Surrogate-model predictions

ML-predicted HSE06 run on wurtzite GaN (space group P63mc), Ge on Ga's site next to Mn on Ga's site (remark: shallow levels aren't counted) finished: (0/+) thermodynamic transition level above the valence band edge = 1.17 eV